cubic ORh3 (110) (Pm-3m) by ML-r2SCAN → surface energy 1.75 J/m²
Ru2AlB2 (I4/mmm), (001) surface by ML-r2SCAN → surface energy 2.08 J/m²
trigonal EuGaSiH (11-20) (P3m1) by ML-r2SCAN → surface energy 0.87 J/m²
Ba2NiC2 (P-3m1), (0001) surface by ML-r2SCAN → surface energy 0.39 J/m²
Y3Pt4Ga7 (C2/m), (20-1) surface by ML-r2SCAN+rVV10 → surface energy 1.51 J/m²
cubic BaCa3TiAs4 (110) (P-43n) by ML-r2SCAN+rVV10 → surface energy 0.87 J/m²
cubic GaRu (211) (Pm-3m) by ML-r2SCAN → surface energy 2.04 J/m²
LaH2 (Fm-3m), (100) surface by ML-r2SCAN → surface energy 1.02 J/m²